These calculated values have been blurred a little, so none is exact

approximate HSE06 predicts that the nearest-neighbour pair of Hf at a site normally held by Al and the V_Al defect in θ-Al2O3 (remark: v_Al(-3) may not be converged) has a complex binding energy, Hf_Al(+1) + v_Al(-3) → Hf_Al–v_Al(-2) of 1.66 eV.
approximate HSE06 gives a N interstitial beside a H atom at an interstitial site in diamond cubic Si (space group Fd-3m) a charge-neutral pair binding energy of 2.87 eV.
approximate HSE06 gives a complex of strontium in place of one zirconium atom and a H_i interstitial in monoclinic ZrO2 (remark: the host may rearrange around Sr_Zr–H_i(+2); a lower state of Sr_Zr–H_i(+2) may be missing; the host may rearrange around Sr_Zr–H_i(+1)) a distance of the +2/+1 level below the conduction band of 4.57 eV.
approximate HSE06 predicts that the first-neighbour pair formed by an extra N atom between lattice sites and an extra H atom between lattice sites in wurtzite AlN (remark: H_i–N_i(-4) may not be converged) has a binding energy (positive if they attract) (H_i(-1) + N_i(-3) → H_i–N_i(-4)) of -0.7 eV.